Estimates from a network trained on simulations for known or invented materials (not first-principles results).

Calculations on P6/mmm ThIr5(0001) on Cmm2 V2MoO8(010) with ML-r2SCAN+rVV10 (remark: this method failed a lab check) yield a separation work of 2.88 J/m^2. Calculations on I4/mcm Fe2B(101) on P6/mmm LaCu2(0001) with ML-r2SCAN+rVV10 (remark: this method failed a lab check) yield a separation work of 3.30 J/m^2. With ML-r2SCAN+rVV10, we obtain for Pm-3m BaMoO3(100) on P4/nmm Ba2OTe(001) (remark: this method failed a lab check) a separation work of 0.93 J/m^2. Calculations on Ca₃SiO(100) [Pnma] on RbTbS₂(101̄4) [R3̄m] with ML-r2SCAN+rVV10 (remark: this method failed a lab check) yield a separation work of 0.69 J/m^2. Calculations on AgYTe₂(100) [P4̄2₁m] on GeAsSe(001) [Pnna] with ML-r2SCAN+rVV10 (remark: this method failed a lab check) yield a separation work of 0.15 J/m^2. With ML-r2SCAN+rVV10, we obtain for P63/mmc Nb2AlC(0001) on Fm-3m NbN(100), fit 2 (remark: this method failed a lab check) a separation work of 3.50 J/m^2. Calculations on zinc gallate (100) [Fd3̄m] on Ba₂ZnN₂(001) [I4/mmm] with ML-r2SCAN+rVV10 (remark: this method failed a lab check) yield a separation work of 1.79 J/m^2. Calculations on copper(I) bromide (110) [F4̄3m] on strontium telluride (100) [Fm3̄m], coincidence cell 2 with ML-r2SCAN+rVV10 (remark: this method failed a lab check) yield a separation work of 0.41 J/m^2. With ML-r2SCAN+rVV10, we obtain for P63/mmc Ti(0001) on Fm-3m ThO2(110) (remark: this method failed a lab check) a separation work of 1.93 J/m^2. Calculations on P63/mmc MoS2(0001) on Pm-3m CsAu(110) with ML-r2SCAN+rVV10 (remark: this method failed a lab check) yield a separation work of 0.35 J/m^2. With ML-r2SCAN+rVV10, we obtain for zirconium diboride (112̄0) [P6/mmm] on Nb₃Se₄(101̄0) [P6₃/m] (remark: this method failed a lab check) a separation work of 2.12 J/m^2. With ML-r2SCAN+rVV10, we obtain for Ag₃Sn(001) [Pmmn] on silica(100) [P4₁2₁2] (remark: this method failed a lab check) a separation work of 1.63 J/m^2. Calculations on HfIr₃(100) [Pm3̄m] on aluminum phosphide (110) [F4̄3m] with ML-r2SCAN+rVV10 (remark: this method failed a lab check) yield a separation work of 3.92 J/m^2. Calculations on Mo₂GaC(101̄0) [P6₃/mmc] on CsAuCl₃(112) [I4/mmm] with ML-r2SCAN+rVV10 (remark: this method failed a lab check) yield a separation work of 1.08 J/m^2. Calculations on molybdenum dioxide (100) [P4₂/mnm] on PtSb(101̄0) [P6₃/mmc] with ML-r2SCAN+rVV10 (remark: this method failed a lab check) yield a separation work of 0.44 J/m^2. With ML-r2SCAN+rVV10, we obtain for iridium oxide (100) [P4₂/mnm] on La₂BiO₂(101) [I4/mmm] (remark: this method failed a lab check) a separation work of 2.42 J/m^2. With ML-r2SCAN+rVV10, we obtain for scandium(III) telluride (001) [Fddd] on tantalum dioxide (110) [P4₂/mnm] (remark: this method failed a lab check) a separation work of 0.93 J/m^2. Calculations on strontium dialuminate (100) [C2/c] on lithium fluoride (100) [Fm3̄m] with ML-r2SCAN+rVV10 (remark: this method failed a lab check) yield a separation work of 0.67 J/m^2. With ML-r2SCAN+rVV10, we obtain for calcium fluoride (110) [Fm3̄m] on zinc germanium nitride (010) [Pna2₁] (remark: this method failed a lab check) a separation work of 0.89 J/m^2. With ML-r2SCAN+rVV10, we obtain for SiC₂N₄(100) [Pn3̄m] on Zn₃Mo₂O₉(001) [P2₁/m] (remark: this method failed a lab check) a separation work of 1.13 J/m^2. Calculations on sodium chloride (100) [Fm3̄m] on yttrium monoselenide (100) [Fm3̄m] with ML-r2SCAN+rVV10 (remark: this method failed a lab check) yield a separation work of 0.45 J/m^2. Calculations on ruthenium dioxide (100) [P4₂/mnm] on ZrRh₃(111) [Pm3̄m] with ML-r2SCAN+rVV10 (remark: this method failed a lab check) yield a separation work of 3.53 J/m^2. Calculations on trinickel boride (010) [Pnma] on barium metasilicate (001) [P2₁2₁2₁] with ML-r2SCAN+rVV10 (remark: this method failed a lab check) yield a separation work of 1.31 J/m^2. With ML-r2SCAN+rVV10, we obtain for iridium oxide (101) [P4₂/mnm] on zirconia(110) [Pca2₁] (remark: this method failed a lab check) a separation work of 2.07 J/m^2.